Compound, Space group, Theory, Estimated least direct gap [eV]
BrF2IPb2, "P4mm, #99", ML-HSE06, 3.3